Calculated results with some random noise added

## HfO2 (Pca21), La on Hf's site next to N on O's site
approximate HSE06 results
binding energy of the complex formed via La_Hf(-1) + N_O(+1) → La_Hf–N_O(0): 0.46 eV

## m-ZrO2, Y_Zr substitutional defect in the first coordination shell of one Sr atom in place of a host Zr atom
approximate HSE06 results
remark: the host may rearrange around Sr_Zr–Y_Zr(0); the host may rearrange around Sr_Zr(0)
energy lowering upon pairing, Sr_Zr(0) + Y_Zr(0) → Sr_Zr–Y_Zr(0): 0.5 eV

## silicon, indium on the silicon site paired with substitutional zinc on the silicon sublattice
approximate HSE06 results
binding energy (positive if they attract) (Fermi level at the conduction band's bottom): -0.27 eV

## 4H-SiC (P63mc), F atom at an interstitial site beside a Cl_C substitution
approximate HSE06 results
energy released by the reaction Cl_C(+1) + F_i(-1) → Cl_C–F_i(0): 0.92 eV